1. SrSe2 in I4/mcm: ML-r2SCAN+rVV10 estimated direct band gap with SOC 1.8 eV